Properties predicted by machine learning for materials that may not exist (not first-principles results)

At the ML-r2SCAN+rVV10 level, hexagonal TaS2(0001) deposited on NaCl-type TmN(100) (remark: this method failed a lab check) shows a work of separation W_sep of 1.01 J/m^2.
At the ML-r2SCAN level, V6TlSe8 [P-6] shows a modulus of elasticity in shear of 37.8 GPa.
At the ML-HSE06 with spin–orbit coupling level, the InGaAs (In content 31.25%)/GaAsP (P content 12.5%) heterojunction, pseudomorphic on In0.125Al0.875As(001) (remark: this method failed a lab check) shows a conduction-band offset (GaAs0.875P0.125 minus In0.3125Ga0.6875As) of 0.33 eV.
At the ML-r2SCAN level, the (1 2 0) Mn2PbO4 surface [Ama2] (from the bulk band edges) shows an ionization potential (IP) of 4.90 eV.
At the ML-r2SCAN level, the (0 0 1) InZn2AgPo4 surface [I-42m] shows a γ_surf of 0.25 J/m^2.
At the ML-r2SCAN level, Pt6NiRhMn8 [Cmcm] shows a predicted band-gap energy of 0.00 eV.
According to ML-r2SCAN, a ScPd3/AlGaN2(000-1) Schottky contact has an areal energy density of the interface of 1.35 J/m^2.
At the ML-HSE06 level, the (1 0 0) Mo2BiCsO7 surface [Pmc2_1] (from the bulk band edges) shows an ionization potential (IP) of 4.19 eV.
At the ML-r2SCAN+U level, the (10-1) surface of C4H6O6 [P21] shows an ionization potential (IP) of 6.91 eV.
At the ML-r2SCAN level, the (40-1) surface of GaRh3O6 [C2/m] shows a γ_surf of 1.33 J/m^2.
According to ML-r2SCAN+rVV10, ZnSiAs2 [Pna2_1] has a bulk elastic modulus of 79 GPa.
At the ML-r2SCAN level, Si2O3F2 [P6mm] shows a formation energy per atom of -3.13 eV atom⁻¹.